At the ML-r²SCAN+U level, Co1 Mo1 O6 Ra2 (Fm3̄m) shows a volume of 13.8 Å³ per atom.
At the ML-DFT-r2SCAN level, Ir5 Si7 (I4mm) shows a density of 10.9 g/cm³.
At the ML-DD-RSH-CAM level, a Cr-for-Al substitution in Ag1 Al1 Cd2 Te4 (I4̄2m) (remark: further charges may be stable) shows a transition level below conduction band (0/-1) of 1.08 eV.
At the ML-DFT-r2SCAN level, Ca1 Cu2 Zn3 (P6/mmm) shows a states at Fermi level of 0.410 per eV per atom.
At the ML-DFT-r2SCAN level, Mg23 P1 Th6 (Fm3̄m) shows a wavelength (dip in reflectance) of 499 nm.
According to ML-DFT-r2SCAN, K7Cu2Te2 (Imm2) has a volume of 41.3 Å³ per atom.
At the ML-DFT-r2SCAN level, La10 Ni3 Sb3 (P6̄2m) shows a magnon bandwidth of 129 meV.
At the ML-DFT-r2SCAN level, Mn4 Tc1 (Cm) shows a transverse sound speed of 2.89 km/s.
According to ML-DFT-r2SCAN, Cr1 Hf2 Mg1 Mn2 N6 (Ima2) (300 K) has a heat capacity weighted anharmonic linewidth percent of frequency of 1.73.
At the ML-DFT-r2SCAN level, FeP (Pnma) shows a lowest plasma frequency of 0.80 eV.
At the ML-r²SCAN+rVV10 level, a magnesium silicide (111)/dinickel germanide (100) stack, fit 3 shows a shortest distance across of 2.30 Å.
At the ML-r²SCAN+rVV10 level, Au1 Cl3 K1 (P2₁/c) shows a gap slope with pressure of -158 meV/GPa.
At the ML-r²SCAN+U level, Ca2 Mn1 O6 Te1 (R3) (300 K) shows an isochoric heat capacity of 2.55 MJ/(m³ K).
According to ML-r²SCAN shifted to the HSE06 gap, La3 Sb1 Se3 (C2/m) has a refractive index at 589 nm of 3.29.
According to ML-DFT-r2SCAN, Cl9 Cu2 K3 (P3̄m1) has a cohesive energy of 2.88 eV/atom.
At the ML-r²SCAN+rVV10 level, Al1 Bi4 Ca4 (P4₂/nmc) shows a permittivity at 633 nm (ε1) of 9.7.